Neural-network predictions (not simulated directly):

When Ti35Nb28Pd5Pt8Cl4 in Cmcm is calculated with ML-r²SCAN, the ΔE_f is -0.5 eV per atom. We ran ML-r²SCAN on RbZr18C6N4 in I4/mmm and found that its mean linear CTE at 300 K is 6 ppm/K. We ran ML-HSE on a Ge_i center in Al2GeO5 in Cmcm (remark: further charges may be stable) and found that its (-/0) charge transition level above the VBM is 5.2 eV. We ran ML-r²SCAN+rVV10 with HSE06 band edges on a F_Te center in MgCd7Te8 in F-43m (at the chemical potential limit most favorable to the defect) (remark: further charges may be stable) and found that its midgap formation energy is 2.0 eV. When Ga11Sb26Se19Te44 glass is calculated with ML-r²SCAN+D3 (remark: a learned potential made the glass), the ΔE_form is -0.1 eV per atom. When Ge0.875Sn0.125/Si0.65625Ge0.25Sn0.09375 on ZnSe(001) is calculated with ML-HSE06+SOC (remark: this method failed a lab check), the valence band offset (Ge0.875Sn0.125 relative to Si0.65625Ge0.25Sn0.09375) is 0.6 eV. We ran ML-r²SCAN+rVV10 on a cadmium (0001) coating on lanthanum aluminate (11−20) (remark: this method failed a lab check) and found that its work of separation W_sep is 0.6 J/m^2. When C20H34N6NiO4 in P-1 is calculated with ML-r²SCAN+rVV10, the ΔE_f is -0.2 eV per atom. When Ga7Si21Te72 glass is calculated with ML-r²SCAN+rVV10 (remark: a learned potential made the glass), the per-atom formation energy is 0.0 eV per atom. We ran ML-r²SCAN on CaThCo2C2 in P-4m2 and found that its estimated bandgap energy is 0.0 eV. When the (1-21) surface of Rb3ReO5 in P-1 is calculated with ML-r²SCAN, the ionisation energy is 4.1 eV. When the In0.75Al0.25As0.3125P0.125Sb0.5625/Mg0.6875Zn0.3125Te heterojunction, coherently strained to (110)-oriented CdSe0.5Te0.5 is calculated with ML-HSE06+SOC (remark: this method failed a lab check), the valence band offset (In0.75Al0.25As0.3125P0.125Sb0.5625 relative to Zn0.3125Mg0.6875Te) is 1.0 eV.